Within ML-r2SCAN, Nb2V2GeGa (P4mm) is found to have a transverse sound speed of 3.05 km/s. Y3Pd8 (Im-3m) was studied in ML-r2SCAN, where its transverse sound speed equals 2.31 km/s. Sr2NbZn2 (C2/c) was studied in ML-r2SCAN, where its transverse sound speed equals 1.89 km/s. Within ML-r2SCAN, titanium nitride (TiN) (P6_3/mmc) is found to have a transverse sound speed of 6.05 km/s. Within ML-r2SCAN, ZrMn6AuGe5 (P-6m2) is found to have a transverse sound speed of 3.05 km/s. Y3Zn18CoAgSn (Cmcm) was studied in ML-r2SCAN, where its transverse sound speed equals 2.50 km/s. Zr5In4Al (P4/mmm) was studied in ML-r2SCAN, where its transverse sound speed equals 2.78 km/s. Within ML-r2SCAN, Pt3In8Al (Pm-3m) is found to have a transverse sound speed of 1.85 km/s. Within ML-r2SCAN+U, Ni3Ir4 (C2/m) is found to have a transverse sound speed of 2.85 km/s. Within ML-r2SCAN, Nb2VMo3Au2C (P1) is found to have a transverse sound speed of 2.79 km/s. Ba8Mg2Pt (C2/m) was studied in ML-r2SCAN, where its transverse sound speed equals 1.22 km/s. Hg3BeTe4 (I-42m) was studied in ML-r2SCAN+rVV10, where its transverse sound speed equals 1.54 km/s.